Estimated by a model fitted to DFT

We ran ML-r²SCAN+rVV10 on FeGa3(111) (P4_2/mnm) covered by CdSe(111)A (F-43m) and found that its work of interfacial separation is 1.19 J/m^2. We ran ML-r²SCAN+rVV10 on Cmc21 SrBi2Ta2O9(100) on I41/a SrMoO4(001) and found that its work of interfacial separation is 1.19 J/m^2. We ran ML-r²SCAN+rVV10 on CsCl(100) (Pm-3m) covered by NdSe(100) (Fm-3m) (remark: this method failed a lab check: work of separation) and found that its work of interfacial separation is 0.51 J/m^2. We ran ML-r²SCAN+rVV10 on Te2O5(001) (P2_1) covered by MoO2(101) (P4_2/mnm) (remark: this method failed a lab check: work of separation) and found that its work of interfacial separation is 1.65 J/m^2. When AlN(10-10) (P6_3mc) covered by Cu3PSe4(110) (Pmn2_1) is calculated with ML-r²SCAN+rVV10, the work of interfacial separation is 0.91 J/m^2. We ran ML-r²SCAN+rVV10 on an Au(111) coating on RuB2(210) (remark: this method has passed no lab check, and failed one on pairs that react) and found that its work of separation (WoS) is 2.74 J/m^2. We ran ML-r²SCAN+rVV10 on Ba3SnO(110) (Pm-3m) covered by Pd3S(001) (Cmcm) and found that its work of interfacial separation is 2.2 J/m^2. We ran ML-r²SCAN+rVV10 on Pm-3m FeNi3(111) on P63/mcm Zr5Al3C(0001) and found that its work of interfacial separation is 3.82 J/m^2. When Tl(0001) on W5Si3(101) (W5Si3 structure) is calculated with ML-r²SCAN+rVV10 (remark: this method has passed no lab check, and failed one on pairs that react), the work of separation (WoS) is 1.7 J/m^2. When P63/mcm Zr5Si3(10-10) on Pa-3 CuS2(100) is calculated with ML-r²SCAN+rVV10, the work of interfacial separation is 4.24 J/m^2. When Nb2B3(010) (Cmcm) covered by HoMg(110) (Pm-3m) is calculated with ML-r²SCAN+rVV10, the work of interfacial separation is 3.17 J/m^2. When a Fe(110) coating on Sr-ended SrHfO3(101) is calculated with ML-r²SCAN+rVV10 (remark: this method failed a lab check: a work of adhesion's change between two substrates), the work of separation (WoS) is 1.19 J/m^2. When NdScO3(001) (Pnma) covered by MgAl2O4(110) (Fd-3m) is calculated with ML-r²SCAN+rVV10, the work of interfacial separation is 2.81 J/m^2. We ran ML-r²SCAN+rVV10 on ScAl3(110) (Pm-3m) covered by Pt(100) (Fm-3m) and found that its work of interfacial separation is 5.52 J/m^2. When NiSb(10-10) (P6_3/mmc) covered by YGe3(010) (Cmcm) is calculated with ML-r²SCAN+rVV10, the work of interfacial separation is 2.15 J/m^2. When YGe(111) (Cmcm) covered by PtGe(011) (Pnma) is calculated with ML-r²SCAN+rVV10, the work of interfacial separation is 1.86 J/m^2. When a Rh(111) coating on AlF3(11−20) is calculated with ML-r²SCAN+rVV10 (remark: this method failed a lab check: a work of adhesion's change between two substrates), the work of separation (WoS) is 0.3 J/m^2. When SrSnO3(001) (Pnma) covered by Cr(110) (Im-3m) is calculated with ML-r²SCAN+rVV10 (remark: this method failed a lab check: work of separation), the work of interfacial separation is 3.69 J/m^2. We ran ML-r²SCAN+rVV10 on Pm-3m CuAu3(110) on P63mc MoN(10-10) and found that its work of interfacial separation is 2.85 J/m^2. When FeB(001) (Pnma) covered by Ti3O(10-10) (P-31c) is calculated with ML-r²SCAN+rVV10, the work of interfacial separation is 3.47 J/m^2. We ran ML-r²SCAN+rVV10 on W2C(010) (Pbcn) covered by IrO2(101) (P4_2/mnm) and found that its work of interfacial separation is 4.36 J/m^2. We ran ML-r²SCAN+rVV10 on Fm-3m PrH2(110) on Cmcm NbB(001) and found that its work of interfacial separation is 2.24 J/m^2. When CaBr2(100) (Pnnm) covered by Sc2C(01-11) (P-3m1) is calculated with ML-r²SCAN+rVV10 (remark: this method failed a lab check: work of separation), the work of interfacial separation is 0.45 J/m^2. When NbRuSb(110) (F-43m) covered by Yb(110) (Fm-3m) is calculated with ML-r²SCAN+rVV10 (remark: this method failed a lab check: work of separation), the work of interfacial separation is 2.47 J/m^2. We ran ML-r²SCAN+rVV10 on Dy2O2Te(101) (I4/mmm) covered by K2O(111) (Fm-3m) and found that its work of interfacial separation is 0.65 J/m^2. We ran ML-r²SCAN+rVV10 on BaPbO3(110) (Imma) covered by Y2C(0001) (R-3m) (remark: this method failed a lab check: work of separation) and found that its work of interfacial separation is 4.7 J/m^2. We ran ML-r²SCAN+rVV10 on Ir(111) (Fm-3m) covered by TmIn3(100) (Pm-3m) and found that its work of interfacial separation is 3.85 J/m^2. When TiO2(110) (P4_2/mnm) covered by PbF2(111) (Fm-3m) is calculated with ML-r²SCAN+rVV10, the work of interfacial separation is 1.02 J/m^2. When TiAl(101) (P4/mmm) covered by HfIr3(111) (Pm-3m) is calculated with ML-r²SCAN+rVV10, the work of interfacial separation is 5.5 J/m^2. When La2O3(0001) (P-3m1) covered by Ba2HfS4(110) (I4/mmm) is calculated with ML-r²SCAN+rVV10, the work of interfacial separation is 0.95 J/m^2. We ran ML-r²SCAN+rVV10 on PrMg(110) (Pm-3m) covered by PtSi(100) (Pnma) and found that its work of interfacial separation is 3.05 J/m^2. When Pt2Si3(10-10) (P6_3/mmc) covered by Cu(110) (Fm-3m) is calculated with ML-r²SCAN+rVV10, the work of interfacial separation is 2.85 J/m^2.